The following values are all machine-learning estimates of the named functional's results, rather than calculations or measurements. Some random noise has been added.

The predicted dopant segregation energy (positive if the dopant prefers the semiconductor interior to every interface site) for an interface between Mo2B and Ge(111) containing W at an interstitial site (remark: an idealized interface), using estimated DFT (r2SCAN), is about -3.49 eV.
In estimated r²SCAN+rVV10, the impurity-modified work of separation associated with the RuAl(110)/Sr-terminated orthorhombic perovskite-structured SrHfO3(101) interface after the addition of 7.5e14 atoms/cm² of S (remark: this method failed a lab check: a work of adhesion's change between two substrates) is about 0.59 J/m2.
For the Zr_i defect in the interfacial region of CaSi (CrB type)/Si(110) (remark: an idealized interface), the segregation energy (negative when the best interface site is more stable than a site inside the semiconductor) at the estimated DFT (r2SCAN) level of theory is -0.5 eV.
System: a defect pair in 1L WSe2 with an adsorbed W atom next to an added Ta atom on top of the layer; functional: estimated hybrid DFT (HSE06); binding energy (cost of moving the two defects far apart, all species neutral): about 1.9 eV.
